According to ML-r2SCAN+rVV10, the (01-15) surface of NaBiTe2 (sodium bismuth telluride) (space group R-3m) has a surface formation energy of 0.40 J m-2.

According to ML-r2SCAN+D4, As2Te(11-20) (space group P-3m1) has a surface formation energy of 0.40 J m-2.